Estimated by a model fitted to DFT

formula  theory  remark  result
Au(100) on YB₄(110)  ML-r2SCAN+rVV10  -  work of separation per unit area 3.02 J/m²
SrSi₆N₈(100) on Ba₃In₂O₆(001)  ML-r2SCAN+rVV10  -  work of separation per unit area 1.44 J/m²
Cr₅B₃(001) on NaCl(100)  ML-r2SCAN+rVV10  this method failed a lab check: work of separation  work of separation per unit area 0.64 J/m²
R-3m KDyS2(10-14) on Fd-3m ZnCr2O4(100)  ML-r2SCAN+rVV10  -  work of separation per unit area 1.4 J/m²
Nb(110) on W2C(111) (ζ-Fe2N structure)  ML-r2SCAN+rVV10  this method has passed no lab check, and failed one on pairs that react  interface separation energy 4.32 J/m²
tetragonal MoO₂(100) on Mg₂NF(101)  ML-r2SCAN+rVV10  this method failed a lab check: work of separation  work of separation per unit area 1.07 J/m²
Ni(001) on Ni2B(112) (CuAl2 structure)  ML-r2SCAN+rVV10  this method has passed no lab check, and failed one on pairs that react  interface separation energy 4.43 J/m²
Sn(100) on LiF(110) (rock salt structure)  ML-r2SCAN+rVV10  this method failed a lab check: a work of adhesion's change between two substrates  interface separation energy 0.33 J/m²
Fm-3m TaC(100) on P4/mmm NbIr(110)  ML-r2SCAN+rVV10  -  work of separation per unit area 3.47 J/m²
LaOF(101) on Rb₂PtCl₆(110)  ML-r2SCAN+rVV10  -  work of separation per unit area 0.25 J/m²
Au(001) in contact with GeO₂(110) (rutile type)  ML-r2SCAN+rVV10  this method failed a lab check: a work of adhesion's change between two substrates  interface separation energy 0.76 J/m²
NbB(010) on Ir(110)  ML-r2SCAN+rVV10  -  work of separation per unit area 5.72 J/m²
Ni₃Se₂(10-11) on Rb₂P₃(001)  ML-r2SCAN+rVV10  this method failed a lab check: work of separation  work of separation per unit area 0.38 J/m²
TbHg(110) on Cr(100)  ML-r2SCAN+rVV10  -  work of separation per unit area 2.57 J/m²
body-centered cubic W(110) on WN(10-12)  ML-r2SCAN+rVV10  -  work of separation per unit area 5.29 J/m²
Ba₂CaWO₆(110) on Ba₂MgWO₆(100)  ML-r2SCAN+rVV10  -  work of separation per unit area 2.88 J/m²
Y(0001) in contact with scheelite-structured PbWO₄(101)  ML-r2SCAN+rVV10  this method failed a lab check: a work of adhesion's change between two substrates  interface separation energy 2.09 J/m²
CoSi(100) on LiI(110)  ML-r2SCAN+rVV10  this method failed a lab check: work of separation  work of separation per unit area 0.5 J/m²
LiO(10-10) on BaZnF₄(010)  ML-r2SCAN+rVV10  -  work of separation per unit area 0.4 J/m²
AgMg(110) in contact with C(110) (diamond type)  ML-r2SCAN+rVV10  this method failed its lab check  interface separation energy 2.28 J/m²
Cu₃Au(110) on MgBr₂(0001)  ML-r2SCAN+rVV10  this method failed a lab check: work of separation  work of separation per unit area 0.34 J/m²
Ta(100) on Nb₂B₃(111)  ML-r2SCAN+rVV10  -  work of separation per unit area 4.44 J/m²
Rh(111) on Pd₂Ge(10-10)  ML-r2SCAN+rVV10  -  work of separation per unit area 3.59 J/m²
trigonal Pr₂O₃(0001) on GaP(111)A  ML-r2SCAN+rVV10  -  work of separation per unit area 1.43 J/m²
Ge₄As₂Te₇(0001) on KErS₂(0001)  ML-r2SCAN+rVV10  -  work of separation per unit area 0.27 J/m²
Ga(010) on RhSi(001) (FeSi structure)  ML-r2SCAN+rVV10  this method has passed no lab check, and failed one on pairs that react  interface separation energy 2.16 J/m²
Hf(10-10) on SrSi₆N₈(100)  ML-r2SCAN+rVV10  this method failed a lab check: work of separation  work of separation per unit area 4.34 J/m²
Be(0001) on TiSi-ended Ti5Si3(0001) (Mn5Si3 structure)  ML-r2SCAN+rVV10  this method has passed no lab check, and failed one on pairs that react  interface separation energy 3 J/m²
Fm-3m Ag(111) on Pbam PbZrO3(011)  ML-r2SCAN+rVV10  this method failed a lab check: work of separation  work of separation per unit area 0.66 J/m²
I4/mmm MoSi2(001) on P4/nmm CuMnAs(001)  ML-r2SCAN+rVV10  -  work of separation per unit area 3.23 J/m²
Nb(110) on RbDyS₂(0001)  ML-r2SCAN+rVV10  this method failed a lab check: work of separation  work of separation per unit area 0.27 J/m²
Pd(111) on Pt₆Si₅(001)  ML-r2SCAN+rVV10  -  work of separation per unit area 4.25 J/m²